Estimates, from a fitted model

ML-estimated bulk modulus [GPa]
BGe2HO6 | 66
Mo3O14SeWZn3 | 64
AgCo2Se2 | 65
CInTiV | 160
Co0.53Os0.47 | 310
Ge3IrPt | 160
CuSe4Si2 | 34
B7CsO12Sr | 41
Mg1.9As0.1Sn | 42
HfFeF6 | 50
Ge3Y | 78
Ag2C2CoO6 | 78
HgSe4Y2 | 61
AlMoSi | 180
NiPd2 | 180
Ca7Sb3 | 40
Gd2O6W | 140
BrH2 | 6.1
CoCl | 30
Ba3MoNbS0.04O8.46 (R-3m, No. 166) | 71
EuO3W | 170
MgOY3 | 75
Os4P12Sr (Im-3, No. 204) | 180
MnNd2O6Ti (P2_1/c, No. 14) | 160
CrEr | 62
B3Fe3O12Tb2 | 170
CuF12Nb2 | 19
MnS6Ta2 | 45
Ag3AuSb2 | 74
Si0.27Ge0.73 | 80
Yb4SiO4 | 110
CeFe5Ga7 | 120